# Learned estimates of DFT results for possibly hypothetical materials

ML-HSE06 + SOC gives the AlSb/In₀.₀₆₂₅Al₀.₄₃₇₅Ga₀.₅P₀.₇₅Sb₀.₂₅ heterojunction on a (110) Ge substrate (remark: this method failed a lab check) an E_v(AlSb) - E_v(In₀.₀₆₂₅Al₀.₄₃₇₅Ga₀.₅P₀.₇₅Sb₀.₂₅) of 0.84 eV.
ML-r²SCAN predicts that MgSc6GaNi4Au2 (P4/mmm) has a heat of formation of -0.56 eV atom⁻¹.
ML-HSE gives Gd3 H4 Mo4 O16 Pr1 (C2/c) (remark: 4f levels left out) a predicted E_gap of 4.04 eV.
ML-r²SCAN+rVV10 gives the (3 1 1) surface of Cs1 Hg3 La3 (Fm-3m) an E_surf of 0.69 J m⁻².
ML-HSE06 + SOC predicts that the Ga₀.₃₁₂₅Al₀.₆₈₇₅N/Mg₀.₀₆₂₅Cd₀.₂₅Zn₀.₆₈₇₅O heterojunction on a (0001) GaN substrate (remark: this method failed a lab check) has an E_c(Mg₀.₀₆₂₅Cd₀.₂₅Zn₀.₆₈₇₅O) - E_c(Al₀.₆₈₇₅Ga₀.₃₁₂₅N) of -1.58 eV.
ML-r²SCAN+rVV10 predicts that the (3 1 -3) surface of In1 Sb1 Te1 Zn1 (Cc) has an ionization potential (IP) of 5.00 eV.
ML-r²SCAN+rVV10, quasi-harmonic to first order predicts that O1 Sb3 Sc1 (Pm-3m) has a r²SCAN orientation-averaged coefficient of linear thermal expansion at 300 K of 16.2 ×10⁻⁶ K⁻¹.
ML-r²SCAN+U predicts that Ni2 O5 Zr1 (P1) (300 K) has a κ_lat without phonon-isotope scattering of 6.3 W m⁻¹ K⁻¹.
ML-r²SCAN+rVV10 predicts that amorphous Te₀.₅₄W₀.₃₆Nb₀.₁O₂.₄₁ (remark: a learned potential made the glass) has an energy of formation of -1.73 eV atom⁻¹.
ML-r²SCAN gives the (20-1) surface of P3In5S12 (C2/m) an E_surf of 0.13 J m⁻².
ML-r²SCAN predicts that Ca3 Li1 O6 Sb1 (R-3c) has a heat of formation of -2.67 eV atom⁻¹.
ML-r²SCAN gives Ag2 Ca1 S2 (P-3m1) a static k value of 14.8.